tetragonal BSbO4 (No. 82), at 300 K by ML-r²SCAN+rVV10 → isotopically pure lattice thermal conductivity 14.2 W/(m K)
tetragonal OsCd2O6 (No. 136) by ML-DFT-r2SCAN → mean lattice thermal conductivity with one isotope of each element at 300 K by the Boltzmann equation in r2SCAN 3.8 W/(m K)
MgP4Te (Pc), at 300 K by ML-r²SCAN+rVV10 → isotopically pure lattice thermal conductivity 4.9 W/(m K)
monoclinic ordered Mg0.5Zn0.5Te0.75S0.25 (No. 5) by ML-r²SCAN+rVV10 → mean lattice thermal conductivity with one isotope of each element at 300 K by the Boltzmann equation in r2SCAN 8.4 W/(m K)
monoclinic MgLiH3 (No. 10) by ML-DFT-r2SCAN → mean lattice thermal conductivity with one isotope of each element at 300 K by the Boltzmann equation in r2SCAN 9.0 W/(m K)
monoclinic Zn14AgTlS16 (No. 8) by ML-r²SCAN+rVV10 → mean lattice thermal conductivity with one isotope of each element at 300 K by the Boltzmann equation in r2SCAN 5.3 W/(m K)
tetragonal Al3CaLiN4 (No. 88), temperature: 300 by ML-DFT-r2SCAN → mean lattice thermal conductivity with one isotope of each element at 300 K by the Boltzmann equation in r2SCAN 4.4 W/(m K)
Sr5Mn2O9 (C2/m), at 300 K by ML-DFT-r2SCAN → isotopically pure lattice thermal conductivity 4.1 W/(m K)